Predictions of a model fitted to DFT for possibly hypothetical materials.

compound, symmetry, case, theory, remark, result
Pd2Te4Y3, No. 2, -, ML-r2SCAN, -, estimated band gap 0.00 eV
amorphous Si84Sc16 oxide, -, -, an ML model of a learned potential, -, mass per unit volume 2.34 g cm⁻³
Cd(0001) on HfSi(210) (FeB structure), -, -, ML-r2SCAN+rVV10, this method failed a lab check, ideal work of separation (W_sep) 1.48 J/m²
CdMg3Se4, No. 31, -, ML-r2SCANh, -, static dielectric constant κ 7.2
Co3SiSr, No. 129, -, ML-r2SCAN, -, bulk elastic modulus 64 GPa
glassy Ge22Te18Se60, -, -, ML-r2SCAN+rVV10, a learned potential made the glass, Young modulus 14.7 GPa
GeLi6SiTe6, No. 30, -, ML-r2SCANh, -, ε_inf 6.38
Si(111) with a Co overlayer, -, -, ML-r2SCAN with HSE06 band edges, this method failed a lab check, n-type barrier height 0.60 eV
β-AlGaO3/β-(AlxIn1−x)2O3 (x = 0.75) interface on β-Al1.25Ga0.75O3(010), -, -, an ML model of a dielectric-dependent hybrid + SOC, this method failed a lab check, conduction band offset ΔE_c (positive if lower in β-AlGaO3) -0.44 eV
Ba2InS5Y, No. 36, -, ML-r2SCAN, -, static dielectric constant κ 13.3
Mg3Sb2(10-11)/cubic La2O3(110) stack, -, -, ML-r2SCAN+rVV10 with HSE06 band edges, -, valence band offset ΔE_v (positive if lower in La2O3) 3.46 eV
GaO6SbTi, No. 43, "Sb/O site exchange, charge: 0", ML-r2SCAN, -, site-exchange energy for two neighboring atoms 9.05 eV
Cs2PtC2(10-10)/AgAlTe2(101) stack, -, -, ML-r2SCAN+rVV10 with HSE06 band edges, -, valence band offset ΔE_v (positive if lower in AgAlTe2) 1.76 eV
glassy Ta20Si80 (at.%), -, -, ML-r2SCAN, a learned potential made the glass, density (d) 6.48 g cm⁻³
V2TiN2, R-3m, (01-18) surface, ML-r2SCAN, -, surface energy γ 1.99 J/m²
Al3In10Sb5Sc18, No. 148, -, ML-r2SCAN, -, unscreened plasma frequency 1.63 eV
O6PdSnTe, No. 102, -, ML-r2SCAN, -, effective mass of holes 6.8 m_e
Ni2O6SnTe, No. 58, -, ML-HSE06, -, ε_inf 4.46
Cd3SbCl3, Pm, -, ML-r2SCAN+rVV10, -, effective mass of holes 0.36 m_e
SrGa4O7(100) deposited on HfIr3(110), -, -, ML-r2SCAN+rVV10, this method failed a lab check, separation work 3.01 J/m²
Ho6MgS5, C2/m, -, ML-r2SCAN, -, bulk resistivity at room temperature 40.7 μΩ-cm
AlO8Pt2V, No. 14, Al_i, ML-HSE06, further charges may be stable, donor level (0/+1) above E_v 1.49 eV
GeO6PbTi2, No. 146, -, "ML-r2SCAN, quasi-harmonic to first order", -, average linear CTE at 300 K (r2SCAN) 8.7 10⁻⁶/K
GaMgPt(112) surface, No. 62, -, ML-r2SCAN, -, WF 4.16 eV
AgN2Nb, No. 166, Zr_Nb, "an ML model of the study of a defect (r2SCAN, against HSE06's band edges)", further charges may be stable, "E_form (mid-gap Fermi level, growth conditions favoring the defect) 0.44 eV"
Ga2O7SeW, No. 4, -, ML-r2SCAN, -, direction-averaged phonon thermal conductivity of the isotopically pure crystal at 300 K from the Boltzmann transport equation with r2SCAN 2.19 W/mK
Ga2InN3, No. 36, S_In, ML-r2SCAN with HSE06 band edges, further charges may be stable, acceptor level (-1/0) above E_v 1.93 eV
trititanium tetranitride, No. 12, -, ML-HSE06, -, ε_inf 10.9
Si/Si0.28125Ge0.59375Sn0.125 interface on Ge(001), -, -, ML-HSE06 + SOC, this method failed a lab check, valence band offset ΔE_v (positive if lower in Si0.28125Ge0.59375Sn0.125) -0.52 eV
Ba4AsTe3, I4/mmm, -, ML-r2SCAN, -, modulus of rigidity (G) 14.7 GPa
Al2GaF9, P213, -, ML-r2SCAN, -, CBM effective mass 0.64 m_e
Au2MgNi5RbSc3, No. 12, -, ML-r2SCAN, without LO-TO splitting, top zone-centre optical mode 299 cm-1